Compound, Symmetry, Theory, Estimated band gap [eV]
CuLaPdW2, P4/nmm, ML-HSE06, 0.00
GdLuNb2O8, P2221, ML-DD-RSH-CAM with spin-orbit coupling, 6.32
Nb4SiMo9C8, P63/mmc, ML-HSE06, 0.00
C7H7NO2S, P-1, ML-G0W0 with spin-orbit coupling, 5.33
AsBaMoSTe4, Cm, ML-HSE06, 0.77
CdTh5Te4, P-4m2, ML-HSE06, 0.00
CsRb3Te2, R-3c, ML-HSE06, 2.58
Cl7SbZn, P-1, ML-HSE06, 2.86
AgNaSiSe3, Cc, ML-HSE06, 2.50
Ca5Ga8MgO18, C2/c, ML-HSE06, 4.68
KV10S16, P2/c, ML-HSE06, 0.63
F4O3Tl2W, Cc, ML-HSE06, 3.62
Se4Sn2U, Pbam, ML-HSE06, 1.34
La2PbSe3, Cc, ML-HSE06, 1.32
GeSe2Ti2, P-3c1, ML-HSE06, 0.00
MgSe2Zr, P63/mmc, ML-DD-RSH-CAM with spin-orbit coupling, 0.60
Ba6Br3S2Se, C2/m, ML-HSE06, 0.00
AlAs2GaTe4Zn4, Pm, ML-G0W0 with spin-orbit coupling, 1.77
Sr4CrCu3O12, Im-3m, ML-HSE06, 0.00
CsLiMgH4, I4/mmm, ML-HSE06, 3.91
Al3Ga2P3Sb2, Cmc21, ML-G0W0 with spin-orbit coupling, 1.85
MnO8P2Pb, C2/m, ML-HSE06, 3.05
B7N7Si2, Cm, ML-HSE06, 1.53
O2Ra3Se, P-3m1, ML-HSE06, 2.78
Cl2Po, P-3m1, ML-HSE06, 1.75
Ca3La4Bi14Pd6, P4/nmm, ML-HSE06, 0.00
Cs15I14Mg2S12Sn2Ta3, P21/m, ML-HSE06, 2.95
AuCa2Cs3Sb2, C2/m, ML-HSE06, 1.62
CrNpOSe2, C2/m, ML-HSE06, 0.10
C15H9BrClF4IO3, P-1, ML-DD-r2SCANH with spin-orbit coupling, 5.68
Hf8Mn2O27TiTl14, P-1, an ML model of an optimally tuned hybrid with spin-orbit coupling, 1.80
CoK5O4Te2, P4/mmm, ML-HSE06, 2.13